Estimates, from a fitted model

For each compound: ML-estimated energy gap [electron-volts]; ML-estimated thermal conductivity κ [W/(cm K)]; ML-estimated ε_∞; ML-estimated ΔH_f [eV per atom]
InRbTe$_2$ = 1.88 0.0094 6.2 -0.81
Cl$_6$Na$_2$O$_{18}$Pt = 3.38 0.0152 2.93 -0.36
Ba$_{0.92}$Sr$_{0.08}$H$_2$ (Pnma, #62) = 3.58 0.0234 3.95 -0.62
Cu1.92O0.96N0.108Br0.012 = 2.45 0.0272 6.4 -0.50
Nd6Ni(GeSe7)2 = 1.42 0.0080 7.7 -1.53
Bi$_{0.4}$Tb$_{0.6}$TaS$_4$ = 1.20 0.0110 9.8 -1.24
GeIn$_2$Se$_6$Sn = 1.49 0.0070 9.0 -0.48
Br$_2$Cd$_3$Se$_2$ = 2.42 0.0085 4.92 -0.84
CoFeHo$_2$O$_6$ = 1.57 0.0326 5.3 -2.77
Cu3Pr6S10I = 2.16 0.0082 7.0 -1.88
BrPr$_3$Se$_8$Si$_2$ = 2.19 0.0065 6.8 -1.50
AgGaS$_4$Zn$_2$ = 2.81 0.0234 5.4 -0.83
Sn$_{0.2}$Ge$_{1.8}$Sb$_2$Te$_5$ = 0.48 0.0052 39.9 -0.18
K$_{0.98}$Rb$_{0.02}$Cs$_2$RhF$_6$ = 3.35 0.0089 2.28 -2.65
Na0.98Tl0.02CrSe2 = 1.21 0.0209 7.9 -0.97
CsHfLiS$_3$ = 2.57 0.0091 4.91 -1.74
Ba0.1Ca1.9PbO4 (I4/mmm) = 2.63 0.0257 4.29 -2.39
AgBiBr$_2$Cs$_2$I$_4$ = 2.02 0.00288 5.3 -1.06
Ti$_{0.9}$Gd$_{0.1}$O$_2$ = 3.25 0.0281 5.7 -3.33
Ni$_{0.3}$Co$_{0.7}$O = 3.04 0.099 5.2 -1.29
Sr2V2.25Nb0.75S5O18 = 2.42 0.0169 3.25 -2.12
As$_2$MgSr$_2$ = 1.57 0.0147 7.1 -1.19
Lu$_{0.8}$Er$_{0.2}$VO$_4$ = 3.68 0.064 3.99 -3.14
H$_3$O$_4$Ta = 4.65 0.0237 3.75 -1.91